Machine-learning estimates, not calculations

| Compound | Theory | Work of separation [J/m²] |
|---|---|---|
| cubic K2O(110) grown on monoclinic ZrS3(001) | estimated r2SCAN+rVV10 | 0.48 |